Surrogate-model predictions

| Compound | Functional | Remark | Result |
|---|---|---|---|
| cubic silicon (100) grown on tetragonal thorium oxytelluride (001) | surrogate r2SCAN+rVV10 | - | work per unit area to separate the interface into two free surfaces 0.86 J/m^2 |
| hexagonal Ti2GaC (10-10) grown on orthorhombic barium hydride (011) | surrogate r2SCAN+rVV10 | this method failed a lab check: work of separation | work per unit area to separate the interface into two free surfaces 0.99 J/m^2 |
| tetragonal Zr3Si (100) grown on orthorhombic silicon disulfide (110) | surrogate r2SCAN+rVV10 | this method failed a lab check: work of separation | work per unit area to separate the interface into two free surfaces 2.05 J/m^2 |
| trigonal zirconium ditelluride (0001) grown on cubic yttrium hexaboride (111) | surrogate r2SCAN+rVV10 | - | work per unit area to separate the interface into two free surfaces 0.47 J/m^2 |
| tetragonal tantalum dioxide (110) grown on tetragonal lead titanate (100) | surrogate r2SCAN+rVV10 | this method failed a lab check: work of separation | work per unit area to separate the interface into two free surfaces 1.8 J/m^2 |
| Au(001) on Mo2N(100) (anti-anatase structure) | surrogate r2SCAN+rVV10 | this method has passed no lab check, and failed one on pairs that react | reversible work per unit area to separate the interface into two free surfaces 2.78 J/m^2 |
| cubic MgAg (100) grown on orthorhombic strontium hafnate (001) | surrogate r2SCAN+rVV10 | this method failed a lab check: work of separation | work per unit area to separate the interface into two free surfaces 1.31 J/m^2 |
| CoAl(110) on WO2(111) (tugarinovite structure) | surrogate r2SCAN+rVV10 | this method has passed no lab check, and failed one on pairs that react | reversible work per unit area to separate the interface into two free surfaces 2.12 J/m^2 |